# Properties predicted by machine learning for possibly hypothetical materials

crystal, symmetry, system, method, remark, result
(001) La₂Pb₅As₃ surface, Cmmm, -, an ML model of the study of adsorption in HSE06+D4 (starting from r2SCAN's structures), -, O adsorption energy (HSE06+D4) 0.51 eV
B1 LaBi(100) on top of tetragonal CuAlSe₂(110), -, -, ML-r2SCAN+rVV10 with HSE06 band edges, this method failed a lab check, Ec − EF at the interface 0.95 eV
CuHgO2, P21/c, (10-2) surface, ML-DFT (r2SCAN), -, valence band maximum below the vacuum level 5.59 eV
single-layer SnO in contact with Cr(110), -, -, ML-r2SCAN+rVV10, -, ideal work of separation (unrelaxed) 1.83 J/m^2
Sr(NH₃)₂I₂, C2/m, -, ML-r2SCAN+rVV10, -, effective mass of electrons 0.36 m_0
"SnO₂-Al₂O₃-SiO₂-ZnO glass (21.3 mol% SiO₂, 18.9 mol% ZnO and 18.3 mol% Al₂O₃, balance SnO₂)", -, -, ML-r2SCAN+rVV10, a learned potential made the glass, dens. 4.72 g/cm³
Sr₅Mg₃Bi₂Te₁₁, P1, -, ML-r2SCAN+rVV10, without LO-TO splitting, highest optical phonon frequency at Γ 239 1/cm
AgAl2AsSe2, Cc, -, ML-r2SCAN and r2SCAN+rVV10, -, optical dielectric constant 6.82
NbBi₂Sb, P1, -, ML-hybrid DFT (HSE06), -, estimated energy gap 0.00 eV
GeO₂, P3₁21, Mo substitutional on Ge (Mo_Ge), ML-r2SCAN with HSE06 band edges, further charges may be stable, E(0/-) - E_VBM 5.21 eV
BaCrO₄, I4₁/a, "H interstitial (Hᵢ), in the growth that favours it most", ML-r2SCAN with HSE06 band edges, further charges may be stable, formation energy ΔEf with the Fermi level at the center of the bandgap 0.24 eV
glassy Al₅Fe₂₃W₇₂, -, -, ML-DFT (r2SCAN), a learned potential made the glass, formation energy 0.36 eV/atom